Surrogate-model predictions

the P4/mbm Hf3Si2 (110)/Im-3m Li (110) interface was studied in surrogate r2SCAN+rVV10, where its work of separation equals 2.18 J/m². the P4/mmm SrNb4O6 (001)/F-43m InAs (110) interface was studied in surrogate r2SCAN+rVV10 (remark: this method failed a lab check: work of separation), where its work of separation equals 0.89 J/m². the Si-terminated Mo3Si (110)/Au (001) interface was studied in surrogate r2SCAN+rVV10 (remark: this method has passed no lab check, and failed one on pairs that react), where its work of separation equals 2.62 J/m². Within surrogate r2SCAN+rVV10, the Pm-3m PbTiO3 (100)/F-43m InAs (100) interface is found to have a work of separation of 0.89 J/m². the P2_12_12 Pd7Se4 (110)/P-3m1 MgAl2C2 (10-11) interface was studied in surrogate r2SCAN+rVV10 (remark: this method failed a lab check: work of separation), where its work of separation equals 1.9 J/m². Within surrogate r2SCAN+rVV10, the P6_3/mmc Ho (10-11)/P2_1/m Ir4Si5 (100) interface is found to have a work of separation of 3.79 J/m². Within surrogate r2SCAN+rVV10, the Pm-3m PrB6 (111)/R-3m BaTiF6 (01-12) interface (remark: this method failed a lab check: work of separation) is found to have a work of separation of 0.7 J/m². Within surrogate r2SCAN+rVV10, the I4/mmm Pt2Si (101)/F-43m CuBr (111)A interface (remark: this method failed a lab check: work of separation) is found to have a work of separation of 1.29 J/m². Within surrogate r2SCAN+rVV10, P63/mcm Ti5Si3(10-11) on Fd-3m HfMo2(110) is found to have a work of separation of 4.59 J/m². the Pmmn RuB2 (001)/P-3m1 CaMg2Sb2 (10-11) interface was studied in surrogate r2SCAN+rVV10 (remark: this method failed a lab check: work of separation), where its work of separation equals 2 J/m². Within surrogate r2SCAN+rVV10, the Fm-3m InTe (111)/Pm-3m Ba3SnO (111) interface is found to have a work of separation of 1.59 J/m². the P6_3/mmc Ti2GaN (0001)/Fm-3m Yb (110) interface was studied in surrogate r2SCAN+rVV10, where its work of separation equals 2.06 J/m².